Al$_7$Ni$_4$InGe$_{12}$ (P4/m, no. 83) was studied in ML-r²SCAN, where its formation energy equals -0.1 eV per atom.